Estimates, from a fitted model

# ML-estimated room-temperature thermal conductivity [W/(m K)]; ML-estimated bulk modulus [gigapascals]; ML-estimated formation enthalpy [eV/atom]
Rh1 Sb1 Ti1 is 14.3 140 -0.88
BaTeS2 is 1.21 34 -1.25
Co1 S2 Tm1 (Pnma) is 2.50 80 -1.53
As2 Eu1 Ni4 (P42/mnm) is 9.1 110 -0.62
Ga2 O4 Sb1 is 3.09 64 -1.94
CuTi1.7Sn0.3Rh4 is 14.1 220 -0.62
Pt3 S6 Si2 is 8.1 66 -0.64
H2C2ICl3 is 1.49 9 -0.14
AuCO3F is 2.48 19 -0.85
Ba1 Cl2 O10 V2 Zn3 is 1.77 55 -2.09
Ge3 S2 is 2.89 32 -0.27
CuIr1.32Sn0.68O4 is 6.0 190 -1.06
Cd0.7Sn0.3Te is 0.68 31 -0.37
As4 Bi1 Cr3 O12 is 1.77 60 -1.72
Ba1 Ga2 S6 Sn1 (R3) is 0.90 38 -1.16
GeBr5Cl is 0.67 7.6 -0.60
As6 In1 O24 Ta3 is 3.23 53 -1.95
Fe0.85Ni0.15Cl3 (R-3) is 1.84 19 -1.02
As7 Er2 Ru12 is 9.2 200 -0.45
Ca1 Mn2 O2 is 3.69 90 -2.07
Zr1.064Ti0.056Ir0.98Sb0.9 (F-43m) is 6.4 160 -1.01
Cs3NbF8 is 0.80 20 -3.27
Mg1 Sn1 Te2 is 1.05 33 -0.62
WS2Cl12 is 1.21 10 -0.56
Si0.9Sn0.1 is 21.8 90 -0.01
I2 Mo1 O6 is 2.12 36 -0.99
Hf1 Pd1 Sb1 (F-43m) is 5.5 130 -0.76
Cl5 Pb2 Rb1 is 0.472 19 -1.50
C2 O3 is 4.47 13 -0.96
Yb3Al5Te12 is 0.97 30 -0.96
Os1 Sb3 is 6.0 110 -0.19
N2 Ni3 is 28.5 200 0.03